Note: every value here is a machine-learned estimate of the named method's result; none was calculated or measured. Some random noise has been added.

Note that the ML-r2SCAN meta-GGA best-site segregation energy for one titanium atom in an interstitial position at the interface of Si(001) with an overlayer of VN (remark: an idealized interface) is -2.6 eV.
With ML-HSE06 hybrid DFT, the E_bind for neutral pair from neutral constituents (energy cost of separating the pair) for the S-Sc pair (S_O–Sc_i) in rutile stannic oxide (P42/mnm) is about 0.64 eV.
Within ML-HSE06 hybrid DFT, the pairing energy (neutral defects, energy released on pairing) for the Ni–vacancy complex (Ni_Ge–Va_Ge) in zinc-blende GeSi (F4̄3m, cubic, modeled as an ordered alloy) comes to about 0.1 eV.
Using ML-r2SCAN meta-GGA, we find that the interfacial dopant segregation energy for an interface between Ti5Si3 and Ge(001) containing interstitial copper (remark: an idealized interface) is -1.7 eV.
For the binding energy of the complex for neutral defects (positive = bound) of interstitial C next to interstitial Sc in zinc-blende GaP (F-43m), ML-HSE06 hybrid DFT yields 2.31 eV.
When the Cᵢ-C_O complex in hexagonal La₂O₃ (P3̄m1) is treated with ML-HSE06 hybrid DFT, the association energy (energy cost of separating the pair) for neutral defects is about 4.8 eV.
Evaluating the association energy (> 0 is attractive) for neutral pair from neutral constituents for a pair made of tungsten at an interstitial site and bismuth on the oxygen site in rutile titanium(IV) oxide with ML-HSE06 hybrid DFT gives about 1.21 eV.
In ML-HSE06 hybrid DFT, the sequential binding energy (energy with which the preformed neutral cluster holds one further neutral interstitial) associated with the copper interstitial trapped by a vacant site bordered by two Ga in substitutional positions in germanium (Ge) is 3.0 eV.
